Machine-learning estimates, not calculations

When Cu(001) on YSi(111) (CrB structure) is calculated with surrogate r2SCAN+rVV10 (remark: this method has passed no lab check, and failed one on pairs that react), the interfacial cleavage energy is 2.38 J m-2. We ran surrogate r2SCAN+rVV10 on Cr(111) with a TaSb2(10-1) overlayer and found that its work of separation (WoS) is 2.83 J m-2.